Estimated by a model fitted to DFT

formula & method & remark & work of separation [J m-2] \\
\hline
cubic Xe(100)/trirutile ZnSb2O6(100) stack & ML-r²SCAN+rVV10 & - & 0.22 \\
orthorhombic HfSi(001)/trigonal SrMg2N2(10-11) stack & ML-r²SCAN+rVV10 & this method failed a lab check: work of separation & 1.84 \\
R-3m SrZrN2(10-14) on P-421m AgYTe2(100) & ML-r²SCAN+rVV10 & - & 0.51 \\
trigonal La2O3(0001)/rock-salt TmN(100) stack & ML-r²SCAN+rVV10 & - & 1.1 \\
P-3m1 PtSe2(0001) on P-6m2 WC(11-20) & ML-r²SCAN+rVV10 & - & 1.38 \\
Cd(0001)/IrO2(110) stack & ML-r²SCAN+rVV10 & this method has passed no lab check, and failed one on pairs that react & 1.8 \\
orthorhombic Sr2Nb2O7(010)/cubic Rb2Se(110) stack & ML-r²SCAN+rVV10 & - & 0.72 \\
P-3m1 CaZn2As2(10-11) on R-3m MgCN2(01-12) & ML-r²SCAN+rVV10 & - & 0.43 \\
Os(0001)/B-ended ZrB2(0001) stack & ML-r²SCAN+rVV10 & this method has passed no lab check, and failed one on pairs that react & 5.43 \\
rhombohedral NiS(11-20)/CsCl-type PrCd(100) stack & ML-r²SCAN+rVV10 & - & 3.49 \\
α-V2C(110)/sillenite Bi12SiO20(110) stack & ML-r²SCAN+rVV10 & this method failed a lab check: work of separation & 3.55 \\
CsCl-type NdHg(100)/orthorhombic Sr3Sn2O7(100) stack & ML-r²SCAN+rVV10 & this method failed a lab check: work of separation & 1.34 \\
hexagonal Ru(0001)/tetragonal CaO2(001) stack & ML-r²SCAN+rVV10 & this method failed a lab check: work of separation & 4.93 \\
cubic ScPd3(110)/cubic Ir(100) stack & ML-r²SCAN+rVV10 & - & 4.39 \\
antiperovskite Sr3BiN(110)/rhombohedral Ga2O3(01-12) stack & ML-r²SCAN+rVV10 & - & 1.74 \\
Pm-3m SrHg(110) on Pm-3m ZrRu(111) & ML-r²SCAN+rVV10 & - & 2.32 \\
P63/mmc AlTi4N3(0001) on Fm-3m Au(111) & ML-r²SCAN+rVV10 & - & 4.64 \\
I-4 Ni3P(100) on Pca21 PtGeSe(010) & ML-r²SCAN+rVV10 & this method failed a lab check: work of separation & 1.93 \\
hexagonal Ru(10-10)/monoclinic HfSe3(001) stack & ML-r²SCAN+rVV10 & this method failed a lab check: work of separation & 1.88 \\
monoclinic InTaO4(010)/α-CdP2(010) stack & ML-r²SCAN+rVV10 & - & 0.72 \\
fcc Ni(111)/cubic TiIr3(110) stack & ML-r²SCAN+rVV10 & - & 4.4 \\
loellingite FeAs2(010)/orthorhombic CaTiO3(010) stack & ML-r²SCAN+rVV10 & - & 0.55 \\
tetragonal TiAl3(112)/cubic SrO(100) stack & ML-r²SCAN+rVV10 & this method failed a lab check: work of separation & 1.14 \\
cubic CoSi(110)/orthorhombic Si2CN4(100) stack & ML-r²SCAN+rVV10 & this method failed a lab check: work of separation & 1.3 \\